Neural-network predictions (not simulated directly).

Ga3Ge5Mg5N15Sc2 (C2/m) by ML-r²SCAN -> average electron effective mass 0.30 m₀
junction between Ga0.875In0.125N and In0.25Al0.4375Ga0.3125N, pseudomorphic on In0.0625Ga0.9375N(0001) by ML-HSE06 + SOC (remark: this method failed a lab check) -> valence band offset of In0.125Ga0.875N with respect to In0.25Al0.4375Ga0.3125N 0.15 eV